Predictions of a model fitted to DFT for known or invented materials:

Calculations on tetragonal Li<sub>2</sub>B<sub>4</sub>O<sub>7</sub> in I4<sub>1</sub>cd, no. 110 with ML-DFT (r2SCAN) yield a vibrational Helmholtz energy A<sub>vib</sub> at 200 K of 115.3 meV/atom.
Calculations on monoclinic Gd<sub>4</sub>Ta<sub>3</sub>Ti<sub>4</sub>PO<sub>24</sub> in P2<sub>1</sub>/c, no. 14 with ML-DFT (r2SCAN) yield a conduction-band polaron binding energy of 337 meV.
Calculations on monoclinic Ca<sub>8</sub>TiHf<sub>2</sub> in C2/m, no. 12 with ML-DFT (r2SCAN) yield an absorptive part of the interband relative permittivity at 1 eV of 32.4.
Calculations on orthorhombic MgZn<sub>2</sub>O<sub>3</sub> in Pbcn, no. 60 with ML-hybrid DFT (HSE06) yield a net magnetic moment μ of 0.000 μB per atom.
Calculations on Tb3Ge6PRuRh6 in P4/nmm with ML-DFT (r2SCAN) yield a L* of 74.7.
With ML-DFT (r2SCAN), we obtain for tetragonal Zr<sub>8</sub>Ru<sub>3</sub>Zn in P4/mmm, no. 123 a root-mean-square Fermi velocity of 3.58 ×10⁵ m/s.
With ML-DFT (r2SCAN), we obtain for orthorhombic Sr<sub>3</sub>Tl<sub>4</sub>Sn<sub>2</sub>As<sub>2</sub> in Pnma, no. 62 a D(E<sub>F</sub>) of 0.204 per eV per atom.
Calculations on tetragonal HfZr<sub>5</sub>Si in P4/mmm, no. 123 with ML-DFT (r2SCAN) yield a density of states at the Fermi level with spin-orbit coupling of 0.87 per eV per atom.
With ML-DFT (r2SCAN), we obtain for rhombohedral CaNiIr<sub>2</sub>Ga<sub>4</sub> in R-3m, no. 166 an absorptive part of the interband relative permittivity at 5 eV of 6.43.
Calculations on monoclinic Co<sub>2</sub>Mn<sub>3</sub>O<sub>8</sub> in C2/m, no. 12 (for T = 300 K) with ML-r2SCAN+U yield a phonon thermal conductivity for a grain size of 100 nm of 11.2 W/(m K).
Calculations on monoclinic MgSnCl<sub>4</sub> in P2<sub>1</sub>/c, no. 14 with ML-r2SCAN+rVV10 shifted to the HSE06 gap yield a predicted optical absorption onset relative to E<sub>g</sub> of 0.166 eV.
With ML-DFT (r2SCAN), we obtain for Y6Sc6Cu3Sb4Te14 in P21 a V/N of 27.7 Å3/atom.